Source of all values: a machine-learned model estimating the named method's output, not calculations or measurements. Some random noise has been added.

If you need the neutral binding energy (referenced to the two isolated neutral defects, positive if pairing is favoured) for the nearest-neighbour configuration of a vacancy on the Si sublattice and a single Ru interstitial in hafnon, HfSiO4, surrogate HSE06 gives 10.2 eV.
With exchange and correlation described by surrogate HSE06, the pairwise binding energy for a complex of substitutional B on the Zn site and a single Co interstitial at nearest-neighbour separation in ZnS (F-43m) (remark: all defects neutral) is 1.41 eV.
According to surrogate HSE06, the pair binding energy (neutral charge states, negative if unbound) for a pair of adjacent defects in zinc-blende GaP comprising the Cu interstitial and Zn at an interstitial site equals 0.59 eV.
This section concerns BeO with P substituting for O sitting right next to C substituting for Be, whose defect-pair binding energy (all species neutral, positive for attraction) in surrogate HSE06 is 6.7 eV.
At the surrogate HSE06 level, the pair stabilization energy (energy saved by combining two neutral defects into a neutral complex) for Bi substituting for Mg adjacent to a single Cr interstitial in MgO (Fm-3m) is 2.0 eV.
In the surrogate HSE06 description of one Li atom in an interstitial position and a substitutional Ca atom on neighbouring sites in C (Fd-3m), the pairing energy (isolated neutral defects minus neutral pair, positive if bound) is 4.7 eV.
Density functional theory with surrogate HSE06 puts the defect-defect binding energy for a pair of adjacent defects in θ-Al2O3 comprising a vacancy on the Al sublattice and the Sr_Al substitutional defect (remark: all defects neutral) at 1.87 eV.
[surrogate HSE06] The binding energy (separated minus paired, all defects neutral) for a complex of the Al_i defect and the O-on-S substitution at nearest-neighbour separation in bulk 2H-WS2 is about 0.9 eV.
If you need the pair stabilization energy (energy saved by combining two neutral defects into a neutral complex) for the first-neighbour pair formed by Se on the N sublattice and the B vacancy in cubic BN, surrogate HSE06 gives 8.7 eV.
The defect-defect binding energy obtained with surrogate HSE06 for bixbyite Y2O3 with the W_i defect sitting right next to the S interstitial (remark: all defects neutral) is 3.89 eV.
With the surrogate HSE06 functional, the neutral-state binding energy for a complex of Mg at a site normally held by Zr and interstitial Ag at nearest-neighbour separation in HfZrO4 works out to about 5.3 eV.
The entry for the Br-on-Se substitution as a nearest neighbour of the Fe_i defect in bulk 2H-WSe2 records the surrogate HSE06 neutral-state binding energy as 0.12 eV.
Result for the nearest-neighbour configuration of an interstitial Ta atom and the Co interstitial in ZrO2 (remark: all defects neutral), surrogate HSE06 level, binding energy: 0.2 eV.
The predicted defect-defect binding energy for GeO2 (P42/mnm) with Ag at an interstitial site sitting right next to Al occupying one Ge site (remark: all defects neutral), using surrogate HSE06, is about 3.08 eV.
The surrogate HSE06 functional places the neutral-pair binding energy for Re occupying one Al site immediately neighbouring interstitial Nb in α-Al2O3 at about 3.8 eV.
With exchange and correlation described by surrogate HSE06, the neutral complex binding energy for interstitial O as a nearest neighbour of Au at an interstitial site in BN (P63/mmc) is 1.7 eV.
For the pairing energy (isolated neutral defects minus neutral pair, positive if bound) of a complex of the O monovacancy and a single vanadium interstitial at nearest-neighbour separation in anatase TiO2, surrogate HSE06 yields 0.80 eV.
Going by surrogate HSE06, the defect-defect binding energy for Te occupying one N site adjacent to an extra Cr atom between lattice sites in wurtzite GaN (remark: all defects neutral) should be 0.6 eV.
